Estimates, from a fitted model

Columns: ML-estimated melting point [K]; ML-estimated Debye temperature Θ_D [K]; ML-estimated formation enthalpy [eV atom⁻¹]; ML-estimated modulus of compression [gigapascals]; ML-estimated heat conductivity [W m⁻¹ K⁻¹]
KGaTe2 | 1040, 164, -0.82, 20, 1.27
SnSbI5 | 514, 112, -0.38, 12, 0.334
GeO | 1023, 380, -1.41, 40, 6.4
Yb0.5Ga0.5N | 2264, 448, -1.23, 170, 13.4
LaNa2Br5 | 827, 176, -2.08, 21, 0.72
Li2Si2SO8 | 1099, 552, -2.54, 56, 2.37
MgCaCO4 | 1599, 555, -2.71, 90, 3.54
CsO4Tc | 816, 170, -1.78, 17, 1.55
GePd7 | 1463, 258, -0.24, 180, 21.8
Ga2Sr3P4 | 1547, 309, -1.00, 53, 2.23
TbOBr | 1652, 239, -3.27, 48, 3.14
In6Mn6Nd | 1261, 283, -0.16, 70, 8.0
MgPt2 | 1817, 268, -0.60, 170, 42.7
HfBr4 [No. 14] | 660, 116, -1.57, 11, 0.87
CdSi2 [No. 14] | 965, 343, 0.07, 67, 6.8
Pb2RbCl5 | 745, 147, -1.50, 19, 0.472
Sn12In17 | 399, 148, -0.03, 42, 24.6
Mo5Y | 2268, 348, 0.02, 190, 38.4
Pb2SeO5 | 1157, 203, -1.12, 42, 1.23
TbH12 | 292, 319, -0.07, 15, 2.78
Eu2Cs2CO6 | 1473, 256, -2.65, 60, 2.47
FeI3 | 619, 120, -0.30, 13, 1.11
Nd0.5Y0.5 | 1357, 185, -0.06, 37, 11.7
LaPdP | 1723, 280, -1.39, 100, 3.48